Approximate values from a learned model for real and hypothetical materials.

With ML-r2SCAN+rVV10, we obtain for Ti₂AsS₆ (C2/m) a C13 of 20 GPa.
With ML-r2SCAN, we obtain for Nb2VSb (Ama2) a C13 of 106 GPa.
With ML-r2SCAN, we obtain for Sc₃Pt₂Ga (P4/mmm) a C13 of 102 GPa.
Calculations on Sr2ZnAsP (P21/m) with ML-r2SCAN+rVV10 yield a C13 of 27 GPa.